# A fitted model's guesses (not simulated directly)

When C$_{8}$H$_{7}$ClN$_{2}$ (C2/c, monoclinic) is calculated with ML-r²SCAN + SOC, the magnitude of the valence-band spin splitting is 0.00 meV.

When Ba2Ag2TeSeF2 (P4mm) is calculated with ML-r²SCAN + SOC, the magnitude of the valence-band spin splitting is 0.00 meV.

We ran ML-r²SCAN + SOC on the cesium lithium chromium oxide CsLiCrO$_{4}$ (F$\bar{4}$3m, cubic) and found that its magnitude of the valence-band spin splitting is 0.00 meV.

When BaSrMgSbAs (Cmc21) is calculated with ML-r²SCAN + SOC, the magnitude of the valence-band spin splitting is 21.91 meV.

We ran ML-r²SCAN + SOC on CaCdBe(SO$_{4}$)F$_{4}$ (Pmma, orthorhombic) and found that its magnitude of the valence-band spin splitting is 0.00 meV.

We ran ML-r²SCAN + SOC on TePd$_{3}$Se$_{4}$S$_{4}$ (P$\bar{1}$, triclinic) and found that its magnitude of the valence-band spin splitting is 0.00 meV.

We ran ML-r²SCAN + SOC on Ba$_{2}$IAtF$_{2}$ (P4mm, tetragonal) and found that its magnitude of the valence-band spin splitting is 0.04 meV.

When NaAuSe$_{4}$O$_{14}$ (P2$_{1}$/c, monoclinic) is calculated with ML-r²SCAN + SOC, the magnitude of the valence-band spin splitting is 0.00 meV.